{"compound": "MnGa(001) (P4/mmm)/PaAs(100) (Fm3̄m) stack", "method": "ML-r²SCAN+rVV10", "contact potential [eV]": 0.9}